Machine-learning estimates, not calculations

* 4H-SiC, nearest-neighbour pair of As substituting for C and Bi on the Si sublattice: estimated HSE06 complex binding energy, As_C(+1) + Bi_Si(-1) → As_C–Bi_Si(0) 0.54 eV
* m-HfO2, Re-on-Hf substitution adjacent to W on the Hf sublattice: estimated HSE06 binding energy when E_F lies at the conduction band's bottom -0.3 eV